Output of a DFT surrogate.

We ran ML-DFT-HSE06 on Sb vacancy in TaRuSb (F-43m) (remark: further charges may be stable) and found that its (+1/0) defect level above the top of the valence band is 0.76 eV.
We ran ML-r2SCAN+rVV10 with HSE06 band edges on MgF$_{2}$(110) (P4$_{2}$/mnm) contacted by Ni$_{3}$Sn$_{4}$(001) (C2/m), lattice match 3 (remark: this method failed a lab check) and found that its E$_{c}$ − E$_{F}$ at the interface is 2.65 eV.
We ran an ML model of the study of a defect (r2SCAN, against HSE06's band edges) on interstitial H in AgPS (Pnma) (remark: further charges may be stable) and found that its defect formation energy E$_{f}$ (E$_{F}$ at midgap, most favorable chemical potentials) is 1.45 eV.
When the (221) surface plane of Mg$_{5}$Pd$_{6}$P (Cmmm, no. 65) is calculated with ML-RPBE, the E$_{ads}$(H) from RPBE is -0.35 eV.
When SrMn3SiPt3O15 (Pmmn) is calculated with ML-DFT-r2SCAN, the m$_{h}$ is 4.7 m₀.
We ran ML-DFT-r2SCAN on Lu on GaSb(110) and found that its interfacial energy σ is -2.16 J/m^2.
When In2B6SbN7 (P-43m) is calculated with ML-DFT-r2SCAN, the static relative permittivity is 13.5.
When amorphous Nd2O3 on SiGe3 is calculated with ML-r2SCAN with hybrid band edges (remark: a learned potential made the glass; this method failed a lab check; 4f levels left out), the conduction band offset (CBO, Nd$_{2}$O$_{3}$ minus SiGe$_{3}$) is 2.16 eV.